compound	space group	case	method	result
LuPO4	I41/amd	-	ML-r2SCAN	average LTC at 300 K excluding isotope scattering, from r2SCAN Boltzmann transport calculations 16.2 W m⁻¹ K⁻¹
TlBa2O7H7	C2/c	temperature: 300	ML-r2SCAN	average LTC at 300 K excluding isotope scattering, from r2SCAN Boltzmann transport calculations 1.47 W m⁻¹ K⁻¹
Lu2MoO6	P2/c	at 300 K	ML-r2SCAN	lattice thermal conductivity without isotope scattering 4.1 W m⁻¹ K⁻¹
Ca3Hf3O10H2	P-1	-	ML-r2SCAN	average LTC at 300 K excluding isotope scattering, from r2SCAN Boltzmann transport calculations 4.0 W m⁻¹ K⁻¹
TaBa3NaO6	R-3c	temp. 300 K	ML-r2SCAN+rVV10	lattice thermal conductivity without isotope scattering 3.8 W m⁻¹ K⁻¹
Y6TeO12	R-3	temp. 300 K	ML-r2SCAN	lattice thermal conductivity without isotope scattering 6.6 W m⁻¹ K⁻¹
SnCu2SrSe4	I-4	temp. 300 K	ML-r2SCAN	lattice thermal conductivity without isotope scattering 0.68 W m⁻¹ K⁻¹
Mo2SmKO8	I-4	temperature: 300	ML-r2SCAN	average LTC at 300 K excluding isotope scattering, from r2SCAN Boltzmann transport calculations 2.78 W m⁻¹ K⁻¹
Zr3N4	I-43d	-	ML-r2SCAN	average LTC at 300 K excluding isotope scattering, from r2SCAN Boltzmann transport calculations 8.0 W m⁻¹ K⁻¹
LiNa3Si3B9	R-3m	temp. 300 K	ML-r2SCAN	lattice thermal conductivity without isotope scattering 8.0 W m⁻¹ K⁻¹
AlGaTe3	Cmc21	temp. 300 K	ML-r2SCAN	lattice thermal conductivity without isotope scattering 3.8 W m⁻¹ K⁻¹
NdHO	Pnma	temperature: 300	ML-r2SCAN	average LTC at 300 K excluding isotope scattering, from r2SCAN Boltzmann transport calculations 10.8 W m⁻¹ K⁻¹